Surrogate-model predictions

## Al3Sc(111)/berlinite-structured AlPO4(10−12)
ML-estimated r²SCAN+rVV10 results
remark: this method failed a lab check: a work of adhesion's change between two substrates
work of separation W_sep: 0.79 J/m²

## YGa2(0001) [P6/mmm]/MnAs(10-10) [P6_3/mmc] interface
ML-estimated r²SCAN+rVV10 results
work of separation W_sep: 2.12 J/m²

## Rh(100) [Fm-3m]/FeAs2(101) [Pnnm] interface
ML-estimated r²SCAN+rVV10 results
remark: this method failed a lab check: work of separation
work of separation W_sep: 3.72 J/m²

## CoSi(110) [P2_13]/RbIO3(11-20) [R3m] interface
ML-estimated r²SCAN+rVV10 results
remark: this method failed a lab check: work of separation
work of separation W_sep: 2.16 J/m²

## TmAu(110) [Pm-3m]/Cr(111) [Im-3m] interface
ML-estimated r²SCAN+rVV10 results
work of separation W_sep: 2.72 J/m²

## Al(001) on Ni2Si(101) (Co2Si structure)
ML-estimated r²SCAN+rVV10 results
remark: this method has passed no lab check, and failed one on pairs that react
work of separation W_sep: 3.19 J/m²

## Ni(100) [Fm-3m]/KCl(100) [Fm-3m] interface
ML-estimated r²SCAN+rVV10 results
remark: this method failed a lab check: work of separation
work of separation W_sep: 0.44 J/m²

## Pmmn Cu3Ge(001) on I-42m NiSi3P4(100)
ML-estimated r²SCAN+rVV10 results
remark: this method failed a lab check: work of separation
work of separation W_sep: 1.41 J/m²